Estimates for ideal, clean interfaces

| Compound | Theory | Remark | Work of separation [J m-2] |
|---|---|---|---|
| cubic YPt3(110)/cubic CoGa(110) interface | ML-predicted r²SCAN+rVV10 | - | 4.1 |
| tetragonal La2Pd2O5(100)/monoclinic Ag2SiS3(10-1) interface | ML-predicted r²SCAN+rVV10 | - | 0.9 |
| cubic RuAl(110)/orthorhombic YFeO3(100) interface | ML-predicted r²SCAN+rVV10 | this method failed a lab check: work of separation | 2.3 |
| hexagonal TiSe(10-10)/cubic RuAl(110) interface | ML-predicted r²SCAN+rVV10 | - | 2.5 |
| orthorhombic Y3Ge4(001)/bcc Mo(110) interface | ML-predicted r²SCAN+rVV10 | - | 3.3 |
| Tl(0001) on top of Al2O3(11−20) (corundum structure) | ML-predicted r²SCAN+rVV10 | this method failed a lab check: a work of adhesion's change between two substrates | 0.5 |
| tetragonal FeNi(001)/β-W(110) interface | ML-predicted r²SCAN+rVV10 | - | 5.4 |
| Co(0001) on top of B-terminated TiB2(0001) (aluminium diboride type) | ML-predicted r²SCAN+rVV10 | this method has passed no lab check, and failed one on pairs that react | 5.2 |
| Cmcm YGe3(010) on Pm-3m YMg(100) | ML-predicted r²SCAN+rVV10 | - | 3.8 |
| tetragonal Cs2HgO2(110)/orthorhombic Li2PdO2(001) interface | ML-predicted r²SCAN+rVV10 | - | 0.8 |
| P6/mmm HfB2(0001) on Fd-3m YRh2(100) | ML-predicted r²SCAN+rVV10 | - | 4.7 |
| cubic LaPt2(111)/CsCl-type PrCd(111) interface | ML-predicted r²SCAN+rVV10 | - | 3 |